Approximate values: calculated results with some random noise added.

The approximate DFT-r2SCAN data give the migration barrier for 3D percolation for Ar migration by the interstitial mechanism in MgO (Fm-3m, rock-salt, charge 0) as 0.0 eV.
Evaluating the conduction band offset of PdS2 with respect to CdI2 for the 2D heterostructure PdS2/CdI2 with approximate r2SCAN+rVV10 with HSE06 band edges gives about -0.1 eV.
What does approximate DFT-r2SCAN give for the free energy of grain boundary segregation of Al-doped Pd at 800 K? about -0.26 eV.
For a system consisting of Ba3In2O6(001) [I4/mmm]/BaHBr(001) [P4/nmm], the approximate r2SCAN+rVV10 with HSE06 band edges conduction band offset of Ba3In2O6 with respect to BaHBr is about -0.3 eV.
In the approximate r2SCAN+rVV10 with HSE06 band edges description of P213 CoSi(100) on F-43m ZnSe(110) (remark: this method failed a lab check: a barrier's change between two metals on one substrate), the Schottky barrier Φn is 1.0 eV.
The approximate PBE0 value of the (2+/0) defect level above the top of the valence band for F on O's site next to interstitial H in HfSiO4 (I41/amd) is about 4.59 eV.
Within the approximate r2SCAN (VASP, relaxed) approximation, the change in electron Schottky barrier height for a-Ti0.50Ge0.50/Ge (contact sample 1, dopant: S_Ge, plane 5, site 1, NN: 4 Ge) takes the value about -0.61 eV.
Density functional theory with approximate PBE0 puts the (-/2-) defect level above the top of the valence band for S on O's site next to Ta on Hf's site in monoclinic HfO2 (P21/c) (remark: some electrons of S_O–Ta_Hf(-2) may be the host's own; a level of S_O–Ta_Hf may be missing) at 6.09 eV.
For Al on Si's site next to interstitial Cu in diamond cubic Si (Fd-3m), the pair binding energy for neutral defects (isolated defects minus complex) expected from approximate DFT-HSE06 is 2.2 eV.
When a Ga–H defect pair (Ga_Al–H_i) in wurtzite aluminum nitride (P63mc) is treated with approximate DFT-r2SCAN, the pair binding energy for (Ga_Al–H_i)⁻ formed from Ga_Al⁰ + H_i⁻ (isolated defects minus complex) is about 0.04 eV.
If you need the pair binding energy for (Hf_Zr–N_O)²⁺ formed from Hf_Zr⁰ + N_O²⁺ (isolated defects minus complex) for a Hf–N defect pair (Hf_Zr–N_O) in baddeleyite (zirconium dioxide), approximate DFT-r2SCAN gives about 0.32 eV.
The value we adopt for the approximate HSE06 + SOC valence band offset of Si0.96875Ge0.03125 with respect to Si0.6875Ge0.3125 of Si0.96875Ge0.03125/Si0.6875Ge0.3125 on Si(001) is about -0.3 eV.
When a La–Ti defect pair (La_Zr–Ti_Zr) in baddeleyite (zirconium dioxide) is treated with approximate DFT-r2SCAN, the (0/-) defect level above the top of the valence band is about 0.45 eV.
At the approximate DFT-HSE06 level, the conduction band offset of Ge with respect to Si for the interface of Ge on Si(111) is about 0.4 eV.
